Surrogate-model predictions

- Pm-3m lanthanum tristannide (111) grown on P-3m1 AgScSe2(10-10): ML-r2SCAN+rVV10 (remark: this method failed a lab check: work of separation) work of separation W_sep 0.97 J/m^2
- copper(001)/scandium phosphate (100): ML-r2SCAN+rVV10 (remark: this method failed a lab check: a work of adhesion's change between two substrates) work of separation W_sep 0.72 J/m^2
- gold(111)/baddeleyite-structured hafnium oxide (111): ML-r2SCAN+rVV10 (remark: this method failed a lab check: a work of adhesion's change between two substrates) work of separation W_sep 0.68 J/m^2
- Fm-3m vanadium dihydride (110) grown on F-43m indium arsenide (110): ML-r2SCAN+rVV10 (remark: this method failed a lab check: work of separation) work of separation W_sep 1.27 J/m^2
- P-6m2 niobium nitride (10-10) grown on F-43m cadmium sulfide (110): ML-r2SCAN+rVV10 (remark: this method failed a lab check: work of separation) work of separation W_sep 0.45 J/m^2
- Fm-3m PbSe(110) on I-42d CuAlTe2(001): ML-r2SCAN+rVV10 work of separation W_sep 0.43 J/m^2
- Pm-3m TiRu(100) grown on F-43m indium antimonide (110): ML-r2SCAN+rVV10 (remark: this method failed a lab check: work of separation) work of separation W_sep 2.57 J/m^2
- Pm-3n Nb3Au(111) grown on P-62m palladium silicide (0001): ML-r2SCAN+rVV10 work of separation W_sep 3.76 J/m^2
- Pm-3m AuZn(110) grown on Ia-3 gadolinium oxide (110): ML-r2SCAN+rVV10 (remark: this method failed a lab check: work of separation) work of separation W_sep 1.04 J/m^2
- I4/mcm Cr5B3(112) grown on P63mc zinc sulfide (10-10): ML-r2SCAN+rVV10 (remark: this method failed a lab check: work of separation) work of separation W_sep 2.11 J/m^2
- Fm-3m holmium monosulfide (100) grown on Pmn21 Cu2MgSiS4(010): ML-r2SCAN+rVV10 (remark: this method failed a lab check: work of separation) work of separation W_sep 0.78 J/m^2
- Fm-3m Ag(111) on P-3m1 MgAl2C2(0001): ML-r2SCAN+rVV10 (remark: this method failed a lab check: work of separation) work of separation W_sep 1.44 J/m^2
- Al3Sc(111) on Pt-ended PtCoO2(0001) (delafossite structure): ML-r2SCAN+rVV10 (remark: this method has passed no lab check, and failed one on pairs that react) work of separation W_sep 5.89 J/m^2
- cerium(001)/Mo-terminated trimolybdenum silicide (001): ML-r2SCAN+rVV10 (remark: this method has passed no lab check, and failed one on pairs that react) work of separation W_sep 3.45 J/m^2
- P43212 yttrium pyrogermanate (001) grown on P42/ncm gold(I) bromide (001): ML-r2SCAN+rVV10 work of separation W_sep 0.28 J/m^2
- Cmcm FeAl6(111) grown on C2/m titanium monoxide (001): ML-r2SCAN+rVV10 work of separation W_sep 2.18 J/m^2